Machine-learning estimates, not calculations

Task: estimate the ML-predicted r2SCAN+rVV10 result for a Pt (111)/MgO (001) (rock salt structure) stack (remark: this method failed a lab check: a work of adhesion's change between two substrates).
Answer: interfacial work of separation 1.07 J/m^2

Task: estimate the ML-predicted r2SCAN+rVV10 result for P4/nmm HfSiS(001) on Pnnm CrB4(100).
Answer: interfacial work of separation 2.35 J/m^2

Task: estimate the ML-predicted r2SCAN+rVV10 result for trigonal Er2O2Se (0001) covered by fcc Rh (111) (remark: this method failed a lab check: work of separation).
Answer: interfacial work of separation 1.65 J/m^2

Q: What does ML-predicted r2SCAN+rVV10 give for tetragonal LaOCl (001) covered by tetragonal SnO2 (110)?
A: The interfacial work of separation is 0.55 J/m^2.

Q: What does ML-predicted r2SCAN+rVV10 give for tetragonal Cu2HgGeS4 (001) covered by cubic CsPbCl3 (110)?
A: The interfacial work of separation is 0.29 J/m^2.

Q: What does ML-predicted r2SCAN+rVV10 give for P63/mmc Ta2GaC(0001) on Pm-3m Ti3AlC(111)?
A: The interfacial work of separation is 6.26 J/m^2.

Q: What does ML-predicted r2SCAN+rVV10 give for cubic Pd3Sn (111) covered by hexagonal MoN (11-20)?
A: The interfacial work of separation is 2.72 J/m^2.

Q: What does ML-predicted r2SCAN+rVV10 give for I4/mmm TiAl3(001) on P63/mmc NiSb(10-11)?
A: The interfacial work of separation is 3.12 J/m^2.

Task: estimate the ML-predicted r2SCAN+rVV10 result for tetragonal Nb5Se4 (110) covered by cubic Ta3Al2C (100).
Answer: interfacial work of separation 2.24 J/m^2

Task: estimate the ML-predicted r2SCAN+rVV10 result for cubic GaP (111)B covered by rhombohedral Ba2PCl (0001).
Answer: interfacial work of separation 0.39 J/m^2

Q: What does ML-predicted r2SCAN+rVV10 give for Fm-3m Au(100) on Pm-3m MgAg(110)?
A: The interfacial work of separation is 2.65 J/m^2.

Task: estimate the ML-predicted r2SCAN+rVV10 result for a TiAl (101)/ZnF2 (100) (rutile structure) stack (remark: this method has passed no lab check, and failed one on pairs that react).
Answer: interfacial work of separation 2.08 J/m^2